## In0.125Ga0.875As0.625Sb0.375/InGaAs (In fraction 0.875) heterostructure grown on InAs(001)
ML-HSE06 + SOC results
remark: this method failed a lab check
VBO (In0.125Ga0.875As0.625Sb0.375 relative to In0.875Ga0.125As): 0.41 eV

## nickel ruthenium silicide Ni30RuSi9 (Cm, No. 8), (211) face
ML-RPBE results
RPBE ΔE_ads(*N): -0.26 eV

## aluminum iridium oxide Al3IrO6 (R-3, No. 148), O self-interstitial
ML-DD-RSH-CAM results
remark: further charges may be stable
(-/0) CTL above the VBM: 2.69 eV

## a-Sr0.41Si0.39Sc0.2Ox
ML-r2SCAN meta-GGA results
remark: a learned potential made the glass
formation energy: -3.28 eV/atom

## amorphous Ti45Ta35Ge20 oxide
ML-r²SCAN+rVV10 results
remark: a learned potential made the glass
mass density: 5.43 g/cm3

## Bi(0001) bonded to NiGe(210) (MnP type)
ML-r²SCAN+rVV10 results
remark: this method failed a lab check
ideal work of separation: 0.93 J/m^2

## SrAgSbTe3(10-2) surface (P21/m, No. 11), from the bulk band edges
ML-r²SCAN+rVV10 results
IP: 4.63 eV

## Ag2CuPO4(1-11) surface (P1, No. 1)
an ML model of the study of adsorption in HSE06+D4 (starting from r²SCAN's structures) results
F adsorption energy (HSE06+D4): 0.59 eV

## amorphous Si48P35Ti8Al9 oxide
ML-r²SCAN+rVV10 results
remark: a learned potential made the glass
mass density: 2.44 g/cm3

## ScAsBi (P3m1, No. 156)
ML-DFT (PBEsol) results
estimated band gap: 0.00 eV

## SiO2/HfO2 (amorphous, oxide dipole layer with Al/Pr = 75/25)
ML-r2SCAN meta-GGA results
remark: a learned potential made the glass; this method failed a lab check; the HfO2 is largely crystalline
threshold voltage shift ΔVth: -0.139 V

## SrNbAsO6 (P312, No. 149)
ML-r²SCANh results
ε(0): 15.4

## palladium gold nitride Pd3AuN (Pm-3m, No. 221)
ML-r2SCAN meta-GGA results
estimated band gap: 0.00 eV

## barium bismuth uranium sulfide Ba2BiUS6 (C2/m, No. 12)
ML-r²SCAN+rVV10 results
E_f: -1.69 eV/atom

## CuGeSiO5 (P21/m, No. 11)
ML-HSE06 hybrid DFT results
estimated band gap: 4.44 eV

## Ge5W3O15 (Cc, No. 9)
ML-r²SCAN+rVV10 results
estimated band gap: 1.09 eV

## In0.125Al0.875As0.375Sb0.625/InAsP (P fraction 0.3125) heterostructure grown on GaSb(001)
ML-HSE06 + SOC results
remark: this method failed a lab check
CBO (InAs0.6875P0.3125 relative to In0.125Al0.875As0.375Sb0.625): -1.10 eV

## EuAu4Si2 (Cmmm), (131) surface
ML-r2SCAN meta-GGA results
surface energy: 0.90 J/m^2

## intermetallic KAu3Rb4(110) surface (I4mm, No. 107)
ML-r2SCAN meta-GGA results
r²SCAN adsorption energy of Cl: -2.12 eV

## Sr4CoTaO8 (Cmmm), at 300 K
ML-r²SCAN+U results
κ_lat without phonon-isotope scattering: 6.7 W/(m·K)

## intermetallic CaAg9Au2 (R-3m, No. 166)
ML-r2SCAN meta-GGA results
estimated band gap: 0.00 eV

## ordered SrCaHf0.5Ti0.5O4 (P-3m1, No. 164), Ca self-interstitial
ML-r²SCAN with HSE06 band edges results
remark: further charges may be stable
(0/+) CTL above the VBM: 4.09 eV

## Nb4C3N (P63/mmc, No. 194)
ML-DFT (PBEsol) results
modulus of elasticity in shear: 201 GPa

## ordered CeI0.25Br0.75N (R3m, No. 160)
ML-r2SCAN meta-GGA results
hole eff. mass: 1.98 m_0

## Cs2MgGeS4(001) surface (C2/c, No. 15)
ML-r²SCAN+rVV10 results
IP: 4.76 eV

## niobium selenide Nb3Se4 (P63/m, No. 176)
ML-r2SCAN meta-GGA results
modulus of elasticity in shear: 45.9 GPa

## magnesium tungsten boride MgWB2 (P-3m1, No. 164), (10-10) face
ML-r2SCAN meta-GGA results
surface energy: 2.30 J/m^2

## Sr(0001) covered by Na(110)
ML-r²SCAN+rVV10 results
remark: this method failed a lab check
ideal work of separation: 0.61 J/m^2

## bilayer of IrO
ML-r²SCAN+rVV10 results
remark: this method failed a lab check
W_sep: 0.484 J/m^2

## Ba8Ge2P(11-1) surface (C2/m, No. 12)
an ML model of the study of adsorption in HSE06+D4 (starting from r²SCAN+rVV10's structures) results
C adsorption energy (HSE06+D4): 2.90 eV

## magnesium nitrate (Pm, No. 6)
ML-HSE06 hybrid DFT results
estimated band gap: 5.18 eV

## VReTe2O12 (P21, No. 4)
ML-HSE06 hybrid DFT results
estimated band gap: 3.04 eV